Rough figures, taken from calculations and perturbed at random

β-Si3N4, Mg occupying one Si site directly beside the Si-on-N substitution
functional: approximate HSE06
(-2/-3) level measured from the valence band maximum: 4.09 eV